Hf2Ga3P5Se14S3 [I-43m] was studied in ML-r²SCAN+rVV10, where its electron effective mass for density of states calculations equals 2.19 mₑ.